# Predictions of a model fitted to DFT for known or invented materials (not first-principles results)

ML-r2SCAN gives YSc2Rh3 [P4/mmm] a ρλ product along the best axis of 14.4 ×10⁻¹⁶ Ω m². ML-r2SCAN gives ZrCu2Si2 [I4/mmm] a ρλ product along the best axis of 23.5 ×10⁻¹⁶ Ω m². ML-r2SCAN gives Ti2CrSi4 [Cmcm] a ρλ product along the best axis of 21.7 ×10⁻¹⁶ Ω m². ML-r2SCAN predicts that Ba2Sn3Ga [Pmm2] has a ρλ product along the best axis of 20.2 ×10⁻¹⁶ Ω m². ML-r2SCAN predicts that ScHf3Pt4 [Pm] has a ρλ product along the best axis of 14.9 ×10⁻¹⁶ Ω m². ML-r2SCAN gives SrTiPd2Ge2 [P63/mmc] a ρλ product along the best axis of 16.1 ×10⁻¹⁶ Ω m². ML-r2SCAN predicts that LuFeSi4 [Pbam] has a ρλ product along the best axis of 22.3 ×10⁻¹⁶ Ω m². ML-r2SCAN gives AlFeGe4IrPt [Pmc21] a ρλ product along the best axis of 18.1 ×10⁻¹⁶ Ω m². ML-r2SCAN gives Y2NbPt4Ga3 [P-4m2] a ρλ product along the best axis of 16.9 ×10⁻¹⁶ Ω m². ML-r2SCAN predicts that Zr2V4ZnAu3N2 [Cmcm] has a ρλ product along the best axis of 19.8 ×10⁻¹⁶ Ω m². ML-r2SCAN predicts that VBeIn [I4mm] has a ρλ product along the best axis of 20.6 ×10⁻¹⁶ Ω m². ML-r2SCAN predicts that Ti3CdC2 [R3m] has a ρλ product along the best axis of 13.6 ×10⁻¹⁶ Ω m².